Machine-learning estimates, not calculations

## tetragonal CuInS2(101) with a monoclinic ZnSiO3(110) overlayer
ML-predicted r²SCAN+rVV10 results
work of separation (WoS): 0.9 J m-2

## rhombohedral NiTiO3(0001) with a cubic FeNi3(111) overlayer
ML-predicted r²SCAN+rVV10 results
remark: this method failed a lab check: work of separation
work of separation (WoS): 1 J m-2

## P4/mmm NbIr(101) on P2/c MgWO4(010)
ML-predicted r²SCAN+rVV10 results
remark: this method failed a lab check: work of separation
work of separation (WoS): 1.5 J m-2

## cubic YIr2(100) with a hexagonal Ti(10-11) overlayer
ML-predicted r²SCAN+rVV10 results
work of separation (WoS): 4.9 J m-2

## tetragonal SrO2(001) with a cubic TiW(100) [bcc (100)] overlayer
ML-predicted r²SCAN+rVV10 results
remark: this method failed a lab check: work of separation
work of separation (WoS): 6.8 J m-2

## MoSi2-type TaNi2(110) with a cubic NbC(100) overlayer
ML-predicted r²SCAN+rVV10 results
work of separation (WoS): 3.4 J m-2

## P-421c Pd4Se(100) on Pnma PdSi(011)
ML-predicted r²SCAN+rVV10 results
work of separation (WoS): 3.7 J m-2

## Fd-3m PrPt2(100) on P63/mmc MoS2(0001)
ML-predicted r²SCAN+rVV10 results
remark: this method failed a lab check: work of separation
work of separation (WoS): 1.1 J m-2

## cubic SrN2O6(110) with a cubic SrTiO3(110) overlayer
ML-predicted r²SCAN+rVV10 results
work of separation (WoS): 0.7 J m-2

## bcc W(100) with an orthorhombic YSi(010) overlayer
ML-predicted r²SCAN+rVV10 results
work of separation (WoS): 3.1 J m-2

## tetragonal HfO2(101) with a SiC(111)B (F-43m) overlayer
ML-predicted r²SCAN+rVV10 results
work of separation (WoS): 2.7 J m-2

## P4/mmm CoPt(100) on Cmc21 Bi2SiO5(110)
ML-predicted r²SCAN+rVV10 results
remark: this method failed a lab check: work of separation
work of separation (WoS): 1.5 J m-2